{"compound": "MgCd3Te4", "space_group": "No. 215", "system": "substitutional antimony impurity at the tellurium site (Sb_Te), in the growth that favours it most", "method": "ML-r²SCAN+rVV10 with HSE06 band edges", "remark": "further charges may be stable", "formation energy for EF in the middle of the band gap [eV]": 0.77}
{"compound": "SiSe2", "space_group": "No. 72", "system": "substitutional nitrogen impurity at the selenium site (N_Se), in the growth that favours it most", "method": "ML-r²SCAN+rVV10 with HSE06 band edges", "remark": "further charges may be stable", "formation energy for EF in the middle of the band gap [eV]": 2.34}
{"compound": "Na2LaO(PO4)", "space_group": "No. 33", "system": "phosphorus on the sodium site (P_Na), in the growth that favours it most", "method": "ML-r²SCAN with HSE06 band edges", "remark": "further charges may be stable", "formation energy for EF in the middle of the band gap [eV]": 2.08}
{"compound": "In2HfO5", "space_group": "No. 63", "system": "copper interstitial (Cu_i)", "method": "an ML model of the study of a defect (r²SCAN, against HSE06's band edges)", "remark": "further charges may be stable", "energy of formation of the defect with the Fermi energy at the gap centre, in the growth limit that favours it [eV]": 0.31}
{"compound": "RbGaH3", "space_group": "No. 12", "system": "substitutional copper impurity at the gallium site (Cu_Ga)", "method": "an ML model of the study of a defect (r²SCAN, against HSE06's band edges)", "remark": "further charges may be stable", "energy of formation of the defect with the Fermi energy at the gap centre, in the growth limit that favours it [eV]": 1.56}
{"compound": "BaPdSnS4", "space_group": "No. 140", "system": "barium vacancy defect (Vac_Ba), in the growth that favours it most", "method": "ML-r²SCAN+rVV10 with HSE06 band edges", "remark": "further charges may be stable", "formation energy for EF in the middle of the band gap [eV]": 1.92}
{"compound": "SrB2O4", "space_group": "P21/c", "system": "Sn on B's site, in the growth that favours it most", "method": "ML-r²SCAN with HSE06 band edges", "remark": "further charges may be stable", "formation energy for EF in the middle of the band gap [eV]": 2.98}
{"compound": "Lu2WO6", "space_group": "P212121", "system": "Sm on Lu's site, in the growth that favours it most", "method": "ML-r²SCAN with HSE06 band edges", "remark": "further charges may be stable", "formation energy for EF in the middle of the band gap [eV]": 0.24}
{"compound": "Cu2ZnSiS4", "space_group": "Pc", "system": "Li on Zn's site, in the growth that favours it most", "method": "ML-r²SCAN with HSE06 band edges", "remark": "further charges may be stable", "formation energy for EF in the middle of the band gap [eV]": -0.47}
{"compound": "SrIn2S4", "space_group": "No. 70", "system": "substitutional yttrium impurity at the strontium site (Y_Sr), in the growth that favours it most", "method": "ML-r²SCAN+rVV10 with HSE06 band edges", "remark": "further charges may be stable", "formation energy for EF in the middle of the band gap [eV]": 0.33}
{"compound": "K2ZnSnSeS3", "space_group": "No. 1", "system": "substitutional palladium impurity at the zinc site (Pd_Zn), in the growth that favours it most", "method": "ML-r²SCAN with HSE06 band edges", "remark": "further charges may be stable", "formation energy for EF in the middle of the band gap [eV]": 1.04}
{"compound": "CuZnGaSe3", "space_group": "No. 8", "system": "substitutional antimony impurity at the selenium site (Sb_Se), in the growth that favours it most", "method": "ML-r²SCAN with HSE06 band edges", "remark": "further charges may be stable", "formation energy for EF in the middle of the band gap [eV]": 0.91}